Rough figures, taken from calculations and perturbed at random

Compound  Symmetry  System  Theory  Remark  Result
wurtzite GaN  P63mc  nearest-neighbor pair of a V_N vacancy and an Al atom occupying a Ga site  approximate HSE06  -  transition level above valence band (+3/+1) 0.94 eV
α-Al2O3  -  C_Al substitutional defect as a nearest neighbour of Ca on the Al sublattice  approximate HSE06  C_Al–Ca_Al(-4) has rearranged away from the named sites; the host may rearrange around C_Al–Ca_Al(-4); C_Al–Ca_Al(-4) may not be converged; C_Al–Ca_Al(-6) can rearrange into a lower defect; C_Al–Ca_Al(-6) has rearranged away from the named sites; the host may rearrange around C_Al–Ca_Al(-6); C_Al–Ca_Al(-6) may not be converged  ε(-4/-6) above the valence band maximum 7.74 eV
baddeleyite-type HfO2  -  Sc at a site normally held by Hf in the first coordination shell of Sc occupying one Hf site  approximate HSE06  the host may rearrange around Sc_Hf–Sc_Hf(+2); the host may rearrange around Sc_Hf–Sc_Hf(+1)  +2/+1 ionization level above the VBM 1.06 eV
rhombohedral LaAlO3  -  N occupying one O site adjacent to a single Al vacancy  approximate HSE06  N_O–v_Al(+5) may not be converged; the host may rearrange around N_O–v_Al(+4)  location of ε(+5/+4) above the valence band edge 0.54 eV
bulk hexagonal BN  -  Be on B's site next to C on N's site  approximate HSE06  -  transition level above valence band (0/-1) 1.57 eV
litharge-type SnO  -  first-neighbour pair formed by Y substituting for Sn and substitutional Y on the Sn site  approximate HSE06  -  energy of the +2/0 transition above the valence band top 0.06 eV
wurtzite AlN  P63mc  Ga occupying one Al site adjacent to one B atom in place of a host Al atom  approximate HSE06  -  ε(+1/0) above the valence band maximum 1.11 eV
diamond cubic Si  -  Pt_Si-C_i complex  approximate HSE06  Pt_Si–C_i(0) can rearrange into a lower defect; the host may rearrange around Pt_Si–C_i(0); Pt_Si–C_i can rearrange into a lower defect  +1/0 ionization level above the VBM 0.01 eV
alpha-quartz GeO2  P3121  P replacing a Ge atom next to a vacant O site  approximate HSE06  P_Ge–v_O(+3) has rearranged away from the named sites; P_Ge–v_O(+3) may not be converged  thermodynamic +3/+1 level above the valence band 2.24 eV
InGaZnO4  P2/m  complex of Sn substituting for In and the F_O substitutional defect at nearest-neighbour separation, an ordered alloy  approximate HSE06  at or just beyond a band edge in HSE06  ε(+2/0) referenced to the valence band edge 2.88 eV
beta-Si3N4  -  V_Si defect immediately neighbouring O occupying one N site  approximate HSE06  the host may rearrange around O_N–v_Si(-1); O_N–v_Si can rearrange into a lower defect  -1/-3 charge-state transition energy above the VBM 2.27 eV
hexagonal La2O3  P-3m1  substitutional Al on the La site paired with the Y_La substitutional defect at nearest-neighbour distance  approximate HSE06  -  transition level above valence band (0/-1) 4.63 eV
zinc-blende SiGe  F-43m  Si monovacancy in the first coordination shell of C on the Si sublattice, an ordered alloy  approximate HSE06  C_Si–v_Si(-2) can rearrange into a lower defect; C_Si–v_Si can rearrange into a lower defect  (-1/-2) level measured from the valence band maximum 0.59 eV
sinoite (Si2N2O)  -  O_N substitutional defect and N occupying one O site on neighbouring sites  approximate HSE06  -  thermodynamic +1/0 level above the valence band 1.27 eV
diamond-cubic Ge  -  S replacing a Ge atom  approximate HSE06  -  +2/+1 level, VBM-referenced -0.22 eV
monoclinic ZrO2  -  Al occupying one Zr site adjacent to substitutional Si on the Zr site  approximate HSE06  -  energy of the 0/-1 transition above the valence band top 1.56 eV
hafnon, HfSiO4  -  Ti atom occupying a Hf site beside substitutional La on the Hf sublattice  approximate HSE06  -  -2/-3 ionization level above the VBM 6.22 eV
Hf0.5Zr0.5O2 in hafnia's polar orthorhombic form, with Hf and Zr in alternate (001) planes  -  complex of Al at a Hf site and interstitial H  approximate HSE06  -  ε(+1/0) above the valence band maximum 0.73 eV
α-quartz SiO2  -  Zr substituting for Si and a single S atom replacing O on neighbouring sites  approximate HSE06  the host may rearrange around S_O–Zr_Si(+2)  +2/+1 level, VBM-referenced 1.5 eV
periclase (MgO)  -  single Sc atom replacing Mg directly beside Ti on the Mg sublattice  approximate HSE06  -  transition level above valence band (+1/0) 5.58 eV
2H-MoS2  P63/mmc  niobium in place of one molybdenum atom beside carbon substituting for sulfur  approximate HSE06  -  transition level above valence band (-1/-2) 0.83 eV
bixbyite In2O3  Ia-3  Si atom occupying an In site next to Si substituting for In  approximate HSE06  -  transition level above valence band (+3/+2) 0.2 eV
β-Ga2O3  -  N substituting for O paired with the N_O substitutional defect at nearest-neighbour distance  approximate HSE06  -  location of ε(0/-2) above the valence band edge 3.8 eV
α-BeO  -  complex of a Li_Be substitution and Li at a Be site  approximate HSE06  -  +1/0 level, VBM-referenced 0.52 eV